Output of a DFT surrogate for known or invented materials (not first-principles results)

When V4Au2C3 (space group P-6m2, no. 187) is calculated with ML-r²SCAN, the plasma frequency is 3.6 eV.
We ran ML-r²SCAN on Nb4GeFe2P (space group P-6m2) and found that its plasma frequency is 2.1 eV.
We ran ML-r²SCAN on SrLaN2 (space group C2/m, no. 12) and found that its plasma frequency is 1.3 eV.
We ran ML-r2SCAN, from the Fermi surface on MnIr (space group Pm-3m, no. 221) and found that its mean plasma frequency is 5.5 eV.
When Ta2Ga5SnB2 (space group P4/mbm, no. 127) is calculated with ML-r²SCAN, the plasma frequency is 4.4 eV.
We ran ML-r²SCAN on Ho4Zn3CrNi4 (space group Pnma, no. 62) and found that its plasma frequency is 2.3 eV.
When Mg6PtIn2 (space group P-62m, no. 189) is calculated with ML-r²SCAN, the plasma frequency is 5.5 eV.
When Mg3PtAg2 (space group P4/mmm) is calculated with ML-r²SCAN, the plasma frequency is 7.4 eV.
When Ti10Zn3In10Co16Cu (space group P4/mmm, no. 123) is calculated with ML-r²SCAN, the plasma frequency is 2.3 eV.
When Cr2CoB2 (space group Cmmm, no. 65) is calculated with ML-r2SCAN, from the Fermi surface, the mean plasma frequency is 3.3 eV.
We ran ML-r²SCAN on TaFe4Ir (space group P63cm) and found that its plasma frequency is 2.7 eV.
We ran ML-r²SCAN on HfTa7Nb2C7N (space group P-6m2, no. 187) and found that its plasma frequency is 3.5 eV.